# Output of a DFT surrogate for materials that may not exist

ML-r2SCAN run on rhombohedral BiGaTe₂ in #160 finished: G = 11.0 GPa